At the ML-r²SCAN level, a dilute Ti impurity in body-centered cubic Re shows a dissolution energy from the elemental solute of -1.23 eV. At the ML-r²SCAN level, a dilute Cs impurity in body-centered cubic Nb shows a dissolution energy from the elemental solute of 4.61 eV. At the ML-r²SCAN level, a dilute Sr impurity in Zn (Fm-3m) shows a dissolution energy from the elemental solute of 1.08 eV. According to ML-r²SCAN, a dilute Al solute in Ge (Fm-3m) has a dissolution energy from the elemental solute of 0.20 eV.